Estimates, from a fitted model

# ML-estimated formation enthalpy [eV/atom]; ML-estimated melting temperature [kelvins]; ML-estimated atomic volume [Å^3]
Y$_{3}$Ti$_{2}$ | -0.07 1388 26.3
CsICl1.85F0.15 | -1.34 511 35.5
RbAlSe2 (C2/c) | -1.37 1112 30.8
lithium orthosilicate | -2.69 1456 9.21
Si$_{2}$S | -0.38 1289 20.4
ClEu$_{3}$O$_{4}$ | -3.31 2035 16.18
Mn$_{8}$Si$_{11}$ | -0.29 1502 12.06
TiPtO4 | -1.91 1743 10.70
Ge3Ru4 | -0.22 1637 14.27
Au$_{3}$C | 0.49 1018 15.65
Sr3V3N7 | -1.13 1774 13.99
Mg$_{2}$Sn$_{0.95}$C$_{0.05}$ | -0.23 1043 25.2
AlH12Br3O6 | -1.21 471 12.10
Er$_{2}$Ba$_{2}$O$_{5}$ | -3.51 2225 17.33
In$_{21}$Pt$_{8}$ | -0.45 1059 21.3
As3PdF19 | -2.03 376 13.35